melt-quenched amorphous Si0.41Ti0.37Ta0.22OxNy (N/(N+O) = 0.39)
functional: ML-r²SCAN
remark: a learned potential made the glass
estimated bandgap energy with band tails included: 2.09 eV

amorphous Si₀.₈₇Al₀.₀₇Mg₀.₀₆O₁.₉
functional: ML-r²SCAN
remark: a learned potential made the glass
estimated bandgap energy with band tails included: 4.92 eV

amorphous Si74In20Y6 oxynitride with 30% N
functional: ML-r²SCAN
remark: a learned potential made the glass
estimated bandgap energy with band tails included: 2.90 eV

melt-quenched amorphous As28Se23Si25Te24
functional: ML-r2SCAN+D3
remark: a learned potential made the glass
estimated E_g excluding tail states: 1.55 eV

melt-quenched amorphous Si0.71Al0.29OxNy (N/(N+O) = 0.05)
functional: ML-HSE
remark: a learned potential made the glass
estimated bandgap energy with band tails included: 5.36 eV

melt-quenched amorphous Si0.49Al0.2Sc0.19Y0.12OxNy (N/(N+O) = 0.26)
functional: ML-HSE
remark: a learned potential made the glass
estimated bandgap energy with band tails included: 4.43 eV

amorphous Ti62Ge38 oxynitride with 40% N
functional: ML-r²SCAN
remark: a learned potential made the glass
estimated bandgap energy with band tails included: 2.05 eV

melt-quenched amorphous As24S43Sb14Si14Te5
functional: ML-r2SCAN+D3
remark: a learned potential made the glass
estimated E_g excluding tail states: 1.79 eV

melt-quenched amorphous Ge7S76Sb5Te12
functional: ML-r2SCAN+D3
remark: a learned potential made the glass
estimated E_g excluding tail states: 1.66 eV

amorphous Si55Y30Ti8Ta7 oxide
functional: ML-r²SCAN
remark: a learned potential made the glass
estimated bandgap energy with band tails included: 3.52 eV

amorphous Si77Mg18Ti5 oxynitride with 17% N
functional: ML-HSE
remark: a learned potential made the glass
estimated bandgap energy with band tails included: 3.75 eV

amorphous Se91Ta9 oxynitride with 14% N
functional: ML-r²SCAN
remark: a learned potential made the glass
estimated bandgap energy with band tails included: 2.51 eV

melt-quenched amorphous Y0.41Si0.4Ti0.19OxNy (N/(N+O) = 0.34)
functional: ML-r²SCAN
remark: a learned potential made the glass
estimated bandgap energy with band tails included: 2.45 eV

amorphous Si57La43 oxide
functional: ML-r²SCAN
remark: a learned potential made the glass
estimated bandgap energy with band tails included: 4.57 eV

melt-quenched amorphous Si0.48Sr0.29Ta0.23OxNy (N/(N+O) = 0.1)
functional: ML-r²SCAN
remark: a learned potential made the glass
estimated bandgap energy with band tails included: 3.43 eV

melt-quenched amorphous Si0.96Sr0.04OxNy (N/(N+O) = 0.13)
functional: ML-r²SCAN
remark: a learned potential made the glass
estimated bandgap energy with band tails included: 3.89 eV